Approximate values from a learned model for possibly hypothetical materials (not first-principles results)

ML-r2SCAN predicts that Ti2As2SeO11 in Pm has a high-frequency dielectric constant of 3.91. ML-RPBE predicts that the (010) surface of Mn6PdAl3 in P21/m has a N adsorption energy (RPBE) of -1.17 eV.